Machine-learning estimates, not calculations

When vacancy-assisted diffusion of substitutional In on Si sites in carborundum (P6₃mc, no. 186) (4H, 3+ charge state) is calculated with ML-r2SCAN, the migration barrier is 5.4 eV. When vacancy-assisted diffusion of substitutional P on Se sites in zinc monoselenide (1+ charge state) is calculated with ML-estimated HSE06, the migration barrier is 1.74 eV. When Cr hopping between interstitial positions in hafnium(IV) oxide (P2₁/c, no. 14) (monoclinic, neutral charge state) is calculated with ML-predicted r2SCAN, the migration barrier is 2.5 eV. We ran ML-predicted r2SCAN on Pd hopping between interstitial positions in lanthanum aluminium oxide (R3̄c, no. 167) (rhombohedral, neutral charge state) and found that its migration barrier is 1.23 eV. When Ta hopping between interstitial positions in cadmium(II) telluride (5+ charge state) is calculated with estimated HSE06, the migration barrier is 1.64 eV. When vacancy-assisted diffusion of substitutional Sr on Al sites in aluminum(III) oxide (C2/m, no. 12) (θ-phase, 4- charge state) is calculated with surrogate HSE06, the migration barrier is 2.97 eV. We ran surrogate HSE06 on Cr migration by the interstitial mechanism in Si2N2O (Cmc21) (orthorhombic, charge 0) and found that its migration barrier is 0.45 eV. When vacancy-assisted diffusion of substitutional Ag on Al sites in aluminium arsenide (5- charge state) is calculated with ML-estimated HSE06, the migration barrier is 1.83 eV. We ran ML-estimated r2SCAN on vacancy-assisted diffusion of substitutional As on Zn sites in zinc monoxide (1+ charge state) and found that its migration barrier is 2.19 eV. We ran ML-estimated r2SCAN on Hf hopping between interstitial positions in gallium monoarsenide (2+ charge state) and found that its migration barrier is 1.62 eV. We ran ML-HSE06 on B hopping between interstitial positions in yttrium aluminium garnet (Ia3̄d, no. 230) (garnet, 1- charge state) and found that its migration barrier is 1.41 eV. When vacancy-assisted diffusion of substitutional Cd on Ga sites in gallium(III) antimonide (2- charge state) is calculated with estimated HSE06, the migration barrier is 1.85 eV. We ran estimated r2SCAN on P hopping between interstitial positions in yttrium oxide fluoride (R3̄m, no. 166) (rhombohedral, 1+ charge state) and found that its migration barrier is 1.16 eV. When vacancy-assisted diffusion of substitutional Nb on Zr sites in zirconium(IV) oxide (P4₂/nmc, no. 137) (tetragonal, 3- charge state) is calculated with estimated r2SCAN, the migration barrier is 3.37 eV. When vacancy-assisted diffusion of substitutional Mn on C sites in carbon (Fd3̄m, no. 227) (diamond-cubic, neutral charge state) is calculated with ML-estimated HSE06, the migration barrier is 7.63 eV. When vacancy-assisted diffusion of substitutional Ag on Ga sites in gallium sesquioxide (C2/m, no. 12) (β-phase, 4- charge state) is calculated with ML-predicted r2SCAN, the migration barrier is 1.96 eV.